Mo₂ZrTaS₈ (space group Cmmm) by ML-r2SCAN+U -> ωp 1.75 eV
amorphous Zr62Mg14Hf13Ta11 oxide by ML-r2SCAN+rVV10 (remark: a learned potential made the glass) -> modulus of elasticity in tension 135 GPa
CoNpF6 (space group R-3m) by ML-r2SCAN+U -> bulk modulus B0 79 GPa
BaNbSi2O7 (space group P4bm) by ML-r2SCAN -> low-frequency dielectric constant 10.5
Zr(0001) on Al-ended V2AlC(0001) (211 MAX structure) by ML-r2SCAN+rVV10 (remark: this method failed a lab check) -> work of separation (WoS) 3.62 J/m2
Cu₃Au(111)/ReO₃(110) (rhenium trioxide structure) stack by ML-r2SCAN+rVV10 (remark: this method failed a lab check) -> work of separation (WoS) 0.79 J/m2
SrGeOS₂(010) (space group P2₁2₁2₁), from the bulk band edges by ML-HSE06 -> ionization potential 6.73 eV
Be₂CuBSe₂S₂ (space group R3̄m) by ML-r2SCAN+rVV10 -> effective mass of electrons 0.48 m0
amorphous AlO₀.₉₆₅N₀.₃₅₇ by ML-HSE06 (remark: a learned potential made the glass) -> predicted band gap (tail states included) 3.95 eV
Li2Ba2AsP (space group P-6m2) by ML-r2SCAN+rVV10 -> effective mass of electrons 0.51 m0
KNbO3/K0.5Ag0.5SbO3 on Na0.5Ag0.5TaO3(001) by an ML model of a dielectric-dependent hybrid + SOC (remark: this method failed a lab check) -> valence band discontinuity ΔEv (positive if higher in the first layer) -0.51 eV
amorphous Al56Ta26Hf18 oxide by ML-r2SCAN with HSE06's shift (remark: a learned potential made the glass; this method failed a lab check) -> predicted optical band gap Eg from the Tauc plot 5.01 eV
GaN–GaHoO₃ interface by ML-r2SCAN with hybrid band edges (remark: a learned potential made the glass; this method failed a lab check; 4f levels left out) -> conduction band discontinuity ΔEc (positive if higher in the insulator) 0.96 eV
Ca₂N/monolayer ZrS₃ by ML-r2SCAN+rVV10 with HSE06 band edges (remark: this method failed a lab check) -> n-type Schottky barrier 0.19 eV
β-In0.25Ga1.75O3/β-Al0.25In0.5Ga1.25O3 on β-In0.5Ga1.5O3(−201) by an ML model of a dielectric-dependent hybrid + SOC (remark: this method failed a lab check) -> conduction band discontinuity ΔEc (positive if higher in the second layer) 0.12 eV
Mo (space group Im-3m), dilute Mg solute by ML-r2SCAN -> solution energy relative to the elemental solute 0.80 eV